Estimates from a network trained on simulations for known or invented materials:

RaCeO3 (Pm-3m) / ML-r²SCAN+rVV10 / predicted E$_{gap}$: 2.52 eV